# Surrogate-model predictions (not simulated directly)

Formula & Symmetry & Functional & Result \\
\hline
Li$_2$NiZnO$_6$ & P6$_3$/mmc & ML-HSE06 & estimated least direct gap 2.24 eV \\
N2PdIr3Sb4 & P-4m2 & ML-r²SCAN+rVV10 & estimated band gap with spin-orbit coupling 0.00 eV \\
Mn3V2Mo3 & Immm & ML-r2SCAN & lowest plasma frequency 2.74 eV \\
In$_3$Rh$_2$Ca & Pn-3m & ML-r2SCAN & plasmonic quality −ε1/ε2 at 633 nm 0.42 \\